# Predictions of a model fitted to DFT (not first-principles results)

formula	space group	case	theory	remark	result
ordered BaCd₀.₅Zn₀.₅OSe	P3m1	-	ML-r2SCAN	-	bulk modulus 53 GPa
crystalline MoNi on amorphous Al2O3 with 2 O/nm² between them	-	-	ML-r2SCAN	a learned potential made the glass; this method failed a lab check	effective work function 4.58 eV
Si0.03125Ge0.96875/ZnSe0.5Te0.5 on GaAs(001)	-	-	ML-HSE06+SOC	this method failed a lab check	hole barrier from the first layer into the second 0.79 eV
amorphous Si55Sc30Y15 oxide	-	-	ML-HSE06	a learned potential made the glass	predicted gap with tail states 5.68 eV
Cd₂GaNbO₆	Fm-3m	Ir(Ga)	ML-r2SCAN with HSE06 band edges	further charges may be stable	transition level above valence band (+1/0) 2.57 eV
amorphous Zn35Sn20Te19Se26	-	-	ML-r2SCAN+rVV10	a learned potential made the glass	formation energy -0.38 eV/atom
Al₀.₂₅In₀.₇₅As/Mg₀.₈₁₂₅Zn₀.₁₈₇₅Se heterostructure on InP(001)	-	-	ML-HSE06+SOC	this method failed a lab check	hole barrier from the first layer into the second 1.59 eV
TiZr3CN3	Pm-3m	neutral N vacancy, N-rich	ML-r2SCAN	-	defect formation energy 3.30 eV
amorphous SiO₂–MgO–TiO₂ (81 mol% SiO₂, 14 mol% MgO, 5 mol% TiO₂)	-	-	ML-r2SCAN	a learned potential made the glass	formation energy -2.91 eV/atom
KDyS₂	R-3m	Os(Dy)	ML-DD-RSH-CAM	further charges may be stable; 4f levels left out	transition level above valence band (+1/0) 1.78 eV
Au₃Pt/HfO₂ gate stack, with 2 O/nm² at the interface	-	-	ML-r2SCAN	a learned potential made the glass	unrelaxed work of separation 1.89 J/m²
CrPd₉Ga₂	P4/mmm	(101) surface	ML-r2SCAN	-	work function 4.58 eV
Li₃Mn₉In₃H₄O₂F₂₁	P-1	-	ML-r2SCAN+U	-	energy of formation -2.46 eV per atom
tetragonal LuPO₄(100) on α-CaF₂(111)	-	-	ML-r2SCAN+rVV10	this method failed a lab check	work of separation 1.06 J/m²
Cs21Ba3Bi7P	P2	-	ML-r2SCAN+rVV10	-	energy of formation -0.54 eV per atom
ZrCuGeSb	P4/nmm	-	ML-r2SCAN	-	bulk modulus 112 GPa